Estimated by a model fitted to DFT

ML-estimated r²SCAN+rVV10 run on bcc W(110) on LiC(101) (remark: this method failed a lab check: work of separation) finished: work of separation per unit area = 2.3 J/m²
ML-estimated r²SCAN+rVV10 run on PdCoO2(01-12) on RbTbSe2(10-14) (remark: this method failed a lab check: work of separation) finished: work of separation per unit area = 0.78 J/m²
ML-estimated r²SCAN+rVV10 run on RuB2(001) on monoclinic ZrO2(110) (remark: this method failed a lab check: work of separation) finished: work of separation per unit area = 2.04 J/m²
ML-estimated r²SCAN+rVV10 run on P63/mmc Mg(10-10) on P6/mmm ZrB2(10-11) finished: work of separation per unit area = 2.12 J/m²
ML-estimated r²SCAN+rVV10 run on Pd3Te2(010) on YPt2(111) finished: work of separation per unit area = 2.97 J/m²
ML-estimated r²SCAN+rVV10 run on YGe3(010) on Nb3Te4(10-10) finished: work of separation per unit area = 1.53 J/m²
ML-estimated r²SCAN+rVV10 run on Cr(110) on KMgF3(110) (cubic perovskite structure) (remark: this method failed a lab check: a work of adhesion's change between two substrates) finished: interface separation energy = 0.83 J/m²
ML-estimated r²SCAN+rVV10 run on CoSn2(100) on AlSb(110) (remark: this method failed a lab check: work of separation) finished: work of separation per unit area = 0.89 J/m²
ML-estimated r²SCAN+rVV10 run on TbHg(110) on CrB4(001) finished: work of separation per unit area = 3.04 J/m²
ML-estimated r²SCAN+rVV10 run on fcc Co(110) on Nb3Si2(110) finished: work of separation per unit area = 5.13 J/m²
ML-estimated r²SCAN+rVV10 run on Rh(110) on TiS2(0001) (remark: this method failed a lab check: work of separation) finished: work of separation per unit area = 2.13 J/m²
ML-estimated r²SCAN+rVV10 run on Pnma Pt2Ge3(100) on P63mc AlN(10-10) (remark: this method failed a lab check: work of separation) finished: work of separation per unit area = 1.85 J/m²
ML-estimated r²SCAN+rVV10 run on TiSi2(010) [Cmcm] on K2SnCl6(111) (remark: this method failed a lab check: work of separation) finished: work of separation per unit area = 1.52 J/m²
ML-estimated r²SCAN+rVV10 run on La(001) on MoO2(−101) (tugarinovite structure) (remark: this method has passed no lab check, and failed one on pairs that react) finished: interface separation energy = 2.93 J/m²
ML-estimated r²SCAN+rVV10 run on Pm-3m TbHg(100) on I4/mmm WSi2(101) finished: work of separation per unit area = 3.39 J/m²
ML-estimated r²SCAN+rVV10 run on NiSb2(010) on Y5Ge3(10-10) finished: work of separation per unit area = 2.06 J/m²
ML-estimated r²SCAN+rVV10 run on P213 CoSi(100) on I-42d CdGeAs2(101) (remark: this method failed a lab check: work of separation) finished: work of separation per unit area = 1.44 J/m²
ML-estimated r²SCAN+rVV10 run on Y4C5(100) on Rh(100) finished: work of separation per unit area = 2.86 J/m²
ML-estimated r²SCAN+rVV10 run on AgGaSe2(101) on CuScS2(11-20) finished: work of separation per unit area = 0.7 J/m²
ML-estimated r²SCAN+rVV10 run on Mg(10-11) on Ni2Si(101) finished: work of separation per unit area = 2.64 J/m²
ML-estimated r²SCAN+rVV10 run on Ba3In2O6(001) on CdTe(100) finished: work of separation per unit area = 0.54 J/m²
ML-estimated r²SCAN+rVV10 run on 4H SiC(11-20) on ZnSiN2(010) finished: work of separation per unit area = 4.72 J/m²
ML-estimated r²SCAN+rVV10 run on V(110) deposited on anti-anatase-type Mo2N(001) (remark: this method has passed no lab check, and failed one on pairs that react) finished: interface separation energy = 4.98 J/m²
ML-estimated r²SCAN+rVV10 run on fcc Co(100) on YSi(010) finished: work of separation per unit area = 2.7 J/m²
ML-estimated r²SCAN+rVV10 run on P63/mmc Co(10-10) on P-3m1 SrZn2P2(0001) (remark: this method failed a lab check: work of separation) finished: work of separation per unit area = 2.09 J/m²
ML-estimated r²SCAN+rVV10 run on LaB6(111) on SrCaSi(100) (remark: this method failed a lab check: work of separation) finished: work of separation per unit area = 1.03 J/m²
ML-estimated r²SCAN+rVV10 run on CuAl2(211) on MgAg(110) finished: work of separation per unit area = 2.07 J/m²
ML-estimated r²SCAN+rVV10 run on Pnma Ni3B(010) on Pm-3m AuZn(100) finished: work of separation per unit area = 3.98 J/m²
ML-estimated r²SCAN+rVV10 run on W(110) deposited on Ru-ended caesium chloride-type RuSi(111) (remark: this method has passed no lab check, and failed one on pairs that react) finished: interface separation energy = 4.63 J/m²
ML-estimated r²SCAN+rVV10 run on FePt(001) on PtAs2(100) (remark: this method failed a lab check: work of separation) finished: work of separation per unit area = 3.07 J/m²
ML-estimated r²SCAN+rVV10 run on VNi3(112) on SrCO3(100) (remark: this method failed a lab check: work of separation) finished: work of separation per unit area = 1.01 J/m²
ML-estimated r²SCAN+rVV10 run on Cr2AlC(0001) on MnPd(001) finished: work of separation per unit area = 4.75 J/m²